Formula & Space group & Case & Theory & Remark & (0/-1) thermodynamic transition level above the valence band edge [eV] \\
\hline
Li4B2O5 & P213 & chromium substituting for lithium (CrLi) & ML-r2SCAN with HSE06 band edges & further charges may be stable & 6.07 \\